These calculated values have been blurred a little, so none is exact.

According to approximate r2SCAN+rVV10 with HSE06 band edges, the conduction band step from PbI₂ to Bi₂Te₃ for a Bi₂Te₃/PbI₂ heterobilayer equals about -0.60 eV.
We report the approximate DFT-HSE06 pair binding energy (isolated defects minus complex) for neutral pair from neutral constituents for Ag_{Zn}–Hᵢ in zinc monoxide as about 2.5 eV.
In this work, the valence band step from InP to In₀.₈₁₂₅Al₀.₁₈₇₅As₀.₆₈₇₅P₀.₃₁₂₅ for In0.8125Al0.1875As0.6875P0.3125/InP on InP(001) at the approximate HSE06+SOC level is 0.2 eV.
Note that the approximate DFT-r2SCAN metastable ε(4+/5+) − E_v for N on O's site next to Zr on In's site in bixbyite In2O3 (Ia-3) (remark: N_O–Zr_In(+5) may not be converged) is about 0.3 eV.
This section concerns substitutional Bi on Ge or Si sites at the Ge/Si₀.₂₅Ge₀.₇₅(001) interface (1.59 x 10^14 cm^-2) (remark: the alloy is an ordered stand-in), whose dopant energy at the interface relative to that in bulk Si₀.₂₅Ge₀.₇₅ in approximate DFT-HSE06 is about 0.0 eV.
Approximate r2SCAN+rVV10 with HSE06 band edges | a SrFI/HfSe₃ heterobilayer | conduction band step from HfSe₃ to SrFI | about 3.16 eV
With the approximate DFT-r2SCAN functional, the pair binding energy (isolated defects minus complex) for Zr_{Al}⁺ + Nᵢ⁰ → (Zr_{Al}-Nᵢ)⁺ for Zr on Al's site next to interstitial N in wurtzite AlN (P63mc) works out to about 0.88 eV.
What does approximate DFT-HSE06 give for the E_c − ε(3-/2-) of Si on Hf's site next to Ta on Hf's site in monoclinic HfO2 (P21/c) (remark: some electrons of Si_Hf–Ta_Hf(-2) may be the host's own; some electrons of Si_Hf–Ta_Hf(-3) may be the host's own)? -0.10 eV.
Question: For interstitial bromine (Brᵢ) diffusion in zinc telluride (q = +1) (remark: The final single points moved r2SCAN's barrier by -0.15 eV, so it depends on the k-points, or on which electronic state a run finds), what is the ΔE_m for 3D migration in approximate DFT-HSE06? Answer: 0.26 eV.
The approximate DFT-r2SCAN data give the pair binding energy (isolated defects minus complex) for Cᵢ⁺ + Hᵢ⁻ → (Cᵢ-Hᵢ)⁰ for interstitial C next to interstitial H in 4H-SiC (P63mc) as 3.25 eV.
In this work, the p-SBH for a film of WIr on AlGaN₂(0001) (remark: this method failed its lab check) at the approximate r2SCAN with HSE06 band edges level is 2.87 eV.
The predicted lowest obtained energy ΔE_min at 5.68 Å defect spacing and charge 0, measured from the closest-pair configuration for C_{Ge}–Si_{Ge} in germanium, using approximate DFT-r2SCAN, is about 0.03 eV.
As for Al on Y's site next to Si on Y's site in cubic Y2O3 (Ia-3), the E_c − ε(+/2+) with approximate DFT-HSE06 comes out at about 5.15 eV.
For the (0 0 1) in-plane migration barrier for interstitial gold (Auᵢ) diffusion in bulk 2H-moly disulfide (q = +1) (remark: r2SCAN's barrier changed by -0.11 eV from the smaller supercell to the larger, so it may not be converged in the cell's size), the approximate DFT-HSE06 value is 0.95 eV.
Within approximate DFT-r2SCAN, the diffusional activation energy for the chromium–vacancy pair moving on the aluminum sublattice in aluminium (remark: The lowest form has the vacancy as far from the guest as the definition allows, so they may repel, and be kept together only by the definition) comes to 2.39 eV.
When Mn migration by the vacancy mechanism in Ag (Fm-3m, fcc, on Ag's site, paired with a vacancy of Ag) is treated with approximate DFT-r2SCAN, the solute-vacancy binding energy (positive when binding is favorable) is about 0.0 eV.
